# Properties predicted by machine learning for real and hypothetical materials (not calculations)

[ML-HSE06] amorphous silicon yttrium oxide (Y/(Si+Y) = 0.14) (remark: a learned potential made the glass): estimated band gap including tail states = 6.06 eV
[ML-r2SCAN+rVV10 with HSE06 band edges] Ir (111) in contact with CaO (001): Schottky barrier Φn = 3.26 eV
[ML-HSE06] barytocalcite BaCa(CO3)2, F dopant on an O site (F_O) (remark: further charges may be stable): transition level ε(1-/0) measured from the VBM = 3.55 eV
[ML-PBEsol] CuWO3(110) (C2/m): ionization potential (IP) = 5.39 eV
[ML-r2SCAN+rVV10 with HSE06 band edges] C2/m ZnV2O6 (10-1) deposited on F-43m GaSb (110): valence band lineup (ZnV2O6 measured from GaSb) = -3.18 eV
[ML-RPBE] CaZn2Ge2(116) (I4/mmm): RPBE Ead(OH) = -0.77 eV
[ML-r2SCAN] NiGeB4 (P6/mmm) (remark: without LO-TO splitting): highest-frequency Γ mode without LO–TO splitting = 964 cm^-1
[an ML model of a dielectric-dependent hybrid + spin-orbit coupling] β-Al0.25Ga1.75O3/β-Al0.5In0.5GaO3 heterostructure on a (−201) β-Al1.25In0.25Ga0.5O3 substrate (remark: this method failed a lab check): conduction band lineup (β-Al0.5In0.5GaO3 measured from β-Al0.25Ga1.75O3) = -0.11 eV
[ML-r2SCAN, quasi-harmonic to first order] LaLuO3 (Cm): mean linear thermal expansion coefficient at 300 K from r2SCAN = 6.9 ppm/K
[ML-r2SCAN+rVV10] ScZr2N3I2 (R3m): bulk modulus B = 63 GPa
[ML-r2SCAN+rVV10] HgZnAs4 (P1): estimated bandgap = 0.56 eV
[ML-r2SCAN+rVV10] monolayer TiS3 on VS2: ideal work of separation (unrelaxed) = 0.31 J m-2
[ML-r2SCAN+rVV10] YAgPoTe (P-4m2) (remark: without LO-TO splitting): highest-frequency Γ mode without LO–TO splitting = 153 cm^-1
[ML-r2SCAN+rVV10] P63/mmc PdTe (10-10)/P4/nmm SnO (001) (remark: this method failed a lab check): work of separation = 0.44 J m-2
[ML-HSE06 + spin-orbit coupling] In0.4375Ga0.5625As/In0.125Al0.875As0.3125Sb0.6875 heterostructure on a (001) Al0.5Ga0.5As0.25Sb0.75 substrate (remark: this method failed a lab check): conduction band lineup (In0.125Al0.875As0.3125Sb0.6875 measured from In0.4375Ga0.5625As) = 1.14 eV
[ML-HSE06] Cs2HfW2TeO12 (C2/m), neutral O vacancy defect (v_O), under oxygen-rich conditions: energy of formation = 2.19 eV
[ML-HSE06 + spin-orbit coupling] Hg0.0625Zn0.0625Mg0.875Te/InSb heterostructure on a (001) CdTe substrate (remark: this method failed a lab check): valence band lineup (Hg0.0625Zn0.0625Mg0.875Te measured from InSb) = -1.26 eV
[ML-r2SCAN] Ca3Sc4In6Co9Si2 (Pn-3): bulk modulus B = 82 GPa
[an ML model of a dielectric-dependent hybrid + spin-orbit coupling] La0.5Y0.5Al0.25In0.75O3/SrZrO3 heterostructure on a (001) K0.5Ag0.5TaO3 substrate (remark: this method failed a lab check): valence band lineup (La0.5Y0.5Al0.25In0.75O3 measured from SrZrO3) = 0.63 eV
[ML-r2SCAN+rVV10] Bi (0001) in contact with PdCoO2 (01−11) (remark: this method failed a lab check): work of separation = 1.10 J m-2
[ML-r2SCAN] crystalline NiPt/a-ZrO2 stack (remark: a learned potential made the glass): work of separation W_sep without relaxation = 1.45 J m-2
[ML-r2SCAN] phosphorus in copper at 550 K: ΔG_seg (bulk → GB) = -0.87 eV
[ML-r2SCAN+rVV10] RbAlCl4 (Pnna): formation energy per atom = -2.10 eV/atom
[an ML model of the study of a defect (r2SCAN, against HSE06's band edges)] Ba2ZnO3 (C2/c), interstitial K (remark: further charges may be stable): defect formation enthalpy at mid-gap EF under the growth conditions most favourable to the defect = 2.53 eV